crystal & space group & functional & estimated least direct gap [eV] \\
\hline
cubic YO2 & F-43m, cubic & ML-DFT-HSE06 & 5.58 \\